Predictions of a model fitted to DFT for known or invented materials (not calculations).

crystal; space group; theory; valence spin splitting coefficient α [eV Å]
BiCl6Cs2H; P1; ML-r²SCAN+SOC; 0.0902
GeS3Se; Cmcm; ML-r²SCAN+SOC; 0.0000
Ba4TaNb3P4O24; P-1; ML-r²SCAN+SOC; 0.0000
O3PbTh; R-3; ML-r²SCAN+SOC; 0.0000
LuSI; Pmmn; ML-r²SCAN+SOC; 0.0000
F9MoOSb; P21/c; ML-r²SCAN+SOC; 0.0000
Br3Cs2K5Se2; Cc; ML-r²SCAN+SOC; 0.0763
K2LiNbS4; P-1; ML-r²SCAN+SOC; 0.0000
Be15S16V; R3m; ML-r²SCAN+SOC; 0.0429
RuSb32O47; P1; ML-r²SCAN+SOC; 0.0973
BH6Sn3; I4/mmm; ML-r²SCAN+SOC; 0.0000
FrK(ClO4)2; R-3m; ML-r²SCAN+SOC; 0.0000
Rb3Nb2S11; I-43m; ML-r²SCAN+SOC; 0.0047
Br8Ca3K2; C2; ML-r²SCAN+SOC; 0.0887
BaBe2F8Zn; C2/m; ML-r²SCAN+SOC; 0.0000
Cs2NdScSe4; P-3m1; ML-r²SCAN+SOC; 0.0000